## TaTi₈Nb₇Ru₁₆ (space group Pnn2)
ML-r2SCAN results
interband ε2 (1.25 eV): 25.1

## La2Ir (space group Pnma)
ML-r2SCAN results
interband ε2 (1.25 eV): 25.4

## Ba₂MgGa₂ (space group Immm)
ML-r2SCAN results
interband ε2 (1.25 eV): 20.7

## GaNi2Ir (space group P4/mmm)
ML-r2SCAN results
interband ε2 (1.25 eV): 34.9